Estimated by a model fitted to DFT

When Al(111) on V2C(111) (ζ-Fe2N structure) is calculated with ML-r2SCAN+rVV10 (remark: this method has passed no lab check, and failed one on pairs that react), the work of separation is 3.25 J m⁻². When YRh2(110) (Fd-3m) deposited on Bi2O3(010) (P2_1/c) is calculated with ML-r2SCAN+rVV10 (remark: this method failed a lab check: work of separation), the work of separation is 1.94 J m⁻². When TaB2(10-11) (P6/mmm) deposited on NbTe4(111) (P4/mcc) is calculated with ML-r2SCAN+rVV10, the work of separation is 1.29 J m⁻². We ran ML-r2SCAN+rVV10 on Fm-3m Pd(111) on P-43m Cu3NbS4(110) (remark: this method failed a lab check: work of separation) and found that its work of separation is 1.5 J m⁻². When R-3m RbHoO2(0001) on Fd-3m Ge(111) is calculated with ML-r2SCAN+rVV10, the work of separation is 0.43 J m⁻². We ran ML-r2SCAN+rVV10 on CoSi2(110) (Fm-3m) deposited on Nb3B4(001) (Immm) and found that its work of separation is 4.14 J m⁻². When Hf2Ge(112) (I4/mcm) deposited on GdGaO3(110) (Pnma) is calculated with ML-r2SCAN+rVV10 (remark: this method failed a lab check: work of separation), the work of separation is 2.71 J m⁻². We ran ML-r2SCAN+rVV10 on Pm-3m VIr3(110) on Fm-3m Cu(110) and found that its work of separation is 4.13 J m⁻². We ran ML-r2SCAN+rVV10 on MnPd(110) (P4/mmm) deposited on Ru(10-11) (P6_3/mmc) and found that its work of separation is 4.14 J m⁻². We ran ML-r2SCAN+rVV10 on Sm(0001) (P6_3/mmc) deposited on Cu2CdSnTe4(001) (I-42m) (remark: this method failed a lab check: work of separation) and found that its work of separation is 1.98 J m⁻². We ran ML-r2SCAN+rVV10 on MnGa(001) (P4/mmm) deposited on CdBr2(0001) (P6_3mc) [4H polytype] (remark: this method failed a lab check: work of separation) and found that its work of separation is 0.53 J m⁻². When Li2O(111) (Fm-3m) deposited on CdSe(10-10) (P6_3mc) is calculated with ML-r2SCAN+rVV10, the work of separation is 0.43 J m⁻². We ran ML-r2SCAN+rVV10 on Fm-3m Cu(100) on P-62m TaN(11-20) and found that its work of separation is 2.3 J m⁻². When CrO2(110) (P4_2/mnm) deposited on MnO2(110) (P4_2/mnm) is calculated with ML-r2SCAN+rVV10 (remark: this method failed a lab check: work of separation), the work of separation is 2.72 J m⁻². We ran ML-r2SCAN+rVV10 on Au(110) (Fm-3m) deposited on BaWO4(001) (I4_1/a) (remark: this method failed a lab check: work of separation) and found that its work of separation is 0.61 J m⁻². When HfW2(110) (Fd-3m) deposited on TiB(101) (Pnma) is calculated with ML-r2SCAN+rVV10, the work of separation is 5.09 J m⁻². We ran ML-r2SCAN+rVV10 on RbErS2(0001) (R-3m) deposited on Ge(111) (Fd-3m) and found that its work of separation is 0.35 J m⁻². When Co2AlSi2(11-20) (P-3m1) deposited on P(010) (Cmce) is calculated with ML-r2SCAN+rVV10 (remark: this method failed a lab check: work of separation), the work of separation is 1.51 J m⁻². When CuAu(001) (P4/mmm) deposited on Fe3O4(110) (Fd-3m) is calculated with ML-r2SCAN+rVV10, the work of separation is 1.81 J m⁻². When Ru(0001) on B-ended Ta2B(001) (CuAl2 structure) is calculated with ML-r2SCAN+rVV10 (remark: this method has passed no lab check, and failed one on pairs that react), the work of separation is 5.47 J m⁻². We ran ML-r2SCAN+rVV10 on Fm-3m PtIn2(111) on P63/m Si3N4(0001) (remark: this method failed a lab check: work of separation) and found that its work of separation is 2 J m⁻². When P4/mmm MnIr(112) on P6422 TaSi2(10-10) is calculated with ML-r2SCAN+rVV10, the work of separation is 4.48 J m⁻². We ran ML-r2SCAN+rVV10 on GaSb(100) (F-43m) deposited on YNiSb(110) (F-43m) and found that its work of separation is 1.68 J m⁻². We ran ML-r2SCAN+rVV10 on P63/mmc Cr2AlC(10-10) on Pnnm Pd2B(010) and found that its work of separation is 2.39 J m⁻². We ran ML-r2SCAN+rVV10 on the VC(001) (rock salt structure)–CuPd(110) interface (remark: this method has passed no lab check, and failed one on pairs that react) and found that its work of separation is 2.68 J m⁻². We ran ML-r2SCAN+rVV10 on ScAl3C3(0001) (P6_3/mmc) deposited on Sr2NBr(0001) (R-3m) and found that its work of separation is 0.74 J m⁻². When Cr2AlC(0001) (P6_3/mmc) deposited on YH2(110) (Fm-3m) is calculated with ML-r2SCAN+rVV10, the work of separation is 2.03 J m⁻². We ran ML-r2SCAN+rVV10 on R-3 CaSnO3(01-12) on Fd-3m MgAl2O4(100) and found that its work of separation is 2.49 J m⁻². When NbN(10-10) (P-6m2) deposited on CaS(100) (Fm-3m) is calculated with ML-r2SCAN+rVV10 (remark: this method failed a lab check: work of separation), the work of separation is 0.48 J m⁻². When TaNi2(001) (I4/mmm) deposited on TiAlN2(001) (P4/mmm) [rock salt (100)] is calculated with ML-r2SCAN+rVV10, the work of separation is 3.33 J m⁻². When Pm-3m LuPd(100) on Fm-3m Pt(111) is calculated with ML-r2SCAN+rVV10, the work of separation is 5.37 J m⁻². We ran ML-r2SCAN+rVV10 on CuInSe2(110) (I-42d) deposited on TlInTe2(110) (I4/mcm) and found that its work of separation is 0.79 J m⁻².